# Surrogate-model predictions for real and hypothetical materials (not first-principles results)

| formula | space group | functional | remark | estimated energy gap [eV] |
|---|---|---|---|---|
| PmUSn3 | Cmmm | ML-r²SCAN | 4f levels left out | 0.00 |